Surrogate-model predictions for known or invented materials (not calculations)

[ML-r2SCAN meta-GGA] orthorhombic NaN5 (Pnma, no. 62): phonon band center = 585 cm-1
[ML-r²SCAN+rVV10] rhombohedral Mg10Zn7CdTe18 (R3, no. 146): ZPVE = 26.7 meV atom⁻¹
[ML-r²SCAN+SOC] KBaScWO6 (P4/nmm): conduction-band spin splitting = 0.0 meV
[ML-r2SCAN meta-GGA] triclinic Mg3Be2As3P4Au3 (P-1, no. 2): optical refractive index = 3.83
[ML-r²SCAN+SOC] tetragonal Rb2LaTa5O15 (P4/mbm, no. 127): spin-splitting parameter α of the valence band = 0.0000 eV Å
[ML-r2SCAN meta-GGA] tetragonal ZnIn5Ga (P4/mmm, no. 123): lowest plasmon energy ħω_pl = 11.4 eV
[ML-r2SCAN meta-GGA] cubic NiInMn (F-43m, no. 216): reflectance at a wavelength of 550 nm = 48.6 %
[ML-r²SCAN+rVV10] orthorhombic Ga4Pt (Cmce, no. 64): bulk resistivity times mean free path along the axis where the product is largest = 19.0 ×10⁻¹⁶ Ω m²
[ML-r²SCAN+rVV10 shifted to the HSE06 gap] H3InO3 (P32): direct-transition absorption onset at α = 1 × 10⁴ cm⁻¹ = 4.89 eV
[ML-r²SCAN+U] MnB2WO8 (Cmmm), (010) surface, from the bulk band edges: electron affinity (EA) = 6.72 eV
[ML-r²SCAN shifted to the HSE06 gap] orthorhombic PbTeO3 (Ama2, no. 40): theoretical maximum power conversion efficiency of a 0.5 μm thick solar cell from direct absorption = 0.4 %
[ML-r2SCAN meta-GGA] monoclinic AlO12C2 (P2/m, no. 10): vibrational free energy at 200 K = 81.5 meV atom⁻¹